Values estimated by a neural network for known or invented materials (not first-principles results):

We ran ML-r2SCAN meta-GGA on AgSi2 in Cmce, orthorhombic and found that its density of states at the Fermi level is 0.217 per eV per atom.